Values estimated by a neural network for possibly hypothetical materials:

We ran ML-r2SCAN with HSE06's shift on amorphous B42Al29Si29 oxide (remark: a learned potential made the glass; this method failed a lab check) and found that its predicted Tauc gap is 7.1 eV.